This document contains no calculations or measurements, only machine-learned estimates of what each named method would give. Some random noise has been added.

The ML-estimated HSE06 neutral binding energy (referenced to the two isolated neutral defects, positive if pairing is favoured) for an interstitial Pd atom with N at a site normally held by O as its nearest neighbour in cuprite Cu2O is about 2.1 eV.
If ML-estimated HSE06 is used for Co on the Al sublattice next to the V_O defect in LaAlO3 (R-3c) (remark: all defects neutral), the resulting defect-defect binding energy is 1.5 eV.
The table lists the ML-estimated HSE06 binding energy (separated minus paired, all defects neutral) for a complex of one O atom in an interstitial position and substitutional F on the Se site at nearest-neighbour separation in ZnSe as 3.4 eV.
The short answer is that the ML-estimated HSE06 pairwise binding energy for a vacancy on the Be sublattice paired with the Mg-on-Be substitution at nearest-neighbour distance in wurtzite BeO (remark: all defects neutral) is 1.6 eV.
For one Bi atom in place of a host Te atom and O substituting for Mo on neighbouring sites in monolayer MoTe2, the ML-estimated HSE06 binding energy (neutral pair relative to its separate neutral parts, positive if bound) is 0.8 eV.
Result for the nearest-neighbour pair of Sb at a site normally held by N and substitutional P on the N site in β-Si3N4, ML-estimated HSE06 level, neutral-pair binding energy: 0.72 eV.
